compound & symmetry & case & theory & remark & result \\
\hline
ReTi(PO4)2 & C2/m & (001) surface & ML-r²SCAN & - & surface energy 0.91 J/m² \\
a-TiPN (atomic ratio Ti:P:N = 7:88:5, ρ = 3.268 g/cm³) & - & - & ML-r2SCAN+rVV10 & a learned potential made the glass & Young's modulus 179 GPa \\